# Output of a DFT surrogate for known or invented materials

Q: What does ML-DFT-r2SCAN give for the (100) facet of SrLaO3 [P21/c]?
A: The ionization energy is 4.07 eV.

Task: estimate the ML-r2SCAN+rVV10 result for amorphous Zr26.7Ti4.1La3O66.2 (remark: a learned potential made the glass).
Answer: formation energy -3.65 eV/atom